Ga3RhO6 (space group P1) by ML-DD-r2SCANH with spin-orbit coupling => predicted band gap 3.8 eV
CoFeO3 (space group R3c) by ML-HSE06 => predicted band gap 3.0 eV
Rh<sub>2</sub>TeO<sub>6</sub> (space group No. 136) by ML-HSE06 => predicted band gap 1.5 eV
Au<sub>2</sub>Os<sub>4</sub>Hg<sub>4</sub>ZnO<sub>18</sub> (space group No. 14) by ML-HSE06 => predicted band gap 1.1 eV
Ge<sub>2</sub>O<sub>3</sub>F<sub>3</sub> (space group No. 148) by ML-HSE06 => predicted band gap 4.3 eV
Au<sub>4</sub>CaO<sub>7</sub> (space group No. 31) by ML-GW (G0W0@r2SCAN) => predicted band gap 2.8 eV
Rb<sub>5</sub>CsBr<sub>6</sub> (space group No. 12) by ML-HSE06 => predicted band gap 5.5 eV
SnHf<sub>2</sub>SrS<sub>6</sub> (space group No. 31) by ML-HSEsol => predicted band gap 1.6 eV
Ta<sub>2</sub>Sn<sub>4</sub>Hf<sub>2</sub>O<sub>13</sub> (space group No. 20) by ML-HSE06 => predicted band gap 2.3 eV
PaAgSiO<sub>5</sub> (space group No. 15) by ML-GW (G0W0@r2SCAN) => predicted band gap 5.1 eV
Be<sub>4</sub>As<sub>2</sub>S (space group No. 119) by ML-HSE06 => predicted band gap 1.5 eV
Ni<sub>2</sub>Li<sub>2</sub>NaO<sub>4</sub> (space group No. 12) by ML-HSE06 => predicted band gap 2.1 eV
VAl<sub>2</sub>Te<sub>4</sub> (space group No. 164) by ML-HSE06 => predicted band gap 1.6 eV
lithium tetraselenophosphate (Li<sub>3</sub>PSe<sub>4</sub>) (space group No. 31) by ML-HSE06 with spin-orbit coupling => predicted band gap 2.8 eV
BaGeTa<sub>2</sub>O<sub>8</sub> (space group No. 147) by ML-DD-r2SCANH with spin-orbit coupling => predicted band gap 7.6 eV
barium metaborate (BaB<sub>2</sub>O<sub>4</sub>) (space group No. 12) by ML-HSE06 => predicted band gap 6.5 eV
C<sub>7</sub>H<sub>14</sub>N<sub>4</sub>O<sub>3</sub> (space group No. 2) by ML-GW (G0W0@r2SCAN) => predicted band gap 7.0 eV
Mg8CdSn7S16 (space group Cm) by ML-DD-r2SCANH with spin-orbit coupling => predicted band gap 1.7 eV
WSn<sub>2</sub>Si (space group No. 225) by ML-HSE06 => predicted band gap 0.0 eV
YbTm<sub>2</sub>Se<sub>4</sub> (space group No. 62) by ML-HSE06 (remark: 4f levels left out) => predicted band gap 1.3 eV
SrAc<sub>2</sub>Br<sub>8</sub> (space group No. 12) by ML-HSE06 => predicted band gap 4.9 eV
ordered Sn<sub>0.25</sub>Si<sub>0.75</sub> (space group No. 115) by ML-HSE06+D3 => predicted band gap 0.7 eV
Ca2Ti11CuNiO27 (space group Immm) by ML-DD-r2SCANH with spin-orbit coupling => predicted band gap 1.7 eV
GaTe<sub>6</sub>RhBr<sub>3</sub>Cl<sub>3</sub> (space group No. 15) by ML-HSE06 => predicted band gap 1.7 eV